Estimates, from a fitted model

The room-temperature ML-estimated band gap in MoIrS4 is 1.61 eV.

Key facts about ZrZnF6
• ML-estimated band gap: 8.3 eV

Reminder to self: ML-estimated fundamental band gap of RbNaGd2Se4 = 2.65 electron volts.

Panel (b): cubic Cu3NbS3.79Se0.21 (#215), room-temperature ML-estimated band gap 2.27 eV.

The material of interest, monoclinic Cd3Sn3O10 (#4), has an ML-estimated band gap of 3.00 eV.